Machine-learning estimates for real and hypothetical materials (not simulated directly)

Formula & Symmetry & Case & Functional & Remark & Result \\
\hline
Pr$_{3}$SnC & Pm-3m, no. 221 & C vacancy diffusion, path: the easiest & ML-r²SCAN on a learned potential's paths & - & diffusion barrier 2.92 eV \\
ordered Hg$_{0.2}$Mg$_{0.8}$Te & R3m, no. 160 & - & ML-r2SCAN & without LO-TO splitting & maximum zone-center phonon frequency (no LO-TO splitting) 285 cm-1 \\